Learned estimates of DFT results for known or invented materials

crystal, system, theory, dissolution energy from the elemental solute [eV]
hcp molybdenum, dilute-limit Sn incorporation, ML-DFT (r2SCAN), 0.54